Rough figures, taken from calculations and perturbed at random

Compound; System; Theory; Binding energy Eb ((Sb_Si-C_i)^{+} from Sb_Si^{+} + C_i^{0}, > 0 is attractive) [eV]
Si-I; substitutional Sb dopant next to the C interstitial; approximate HSE06; 0.07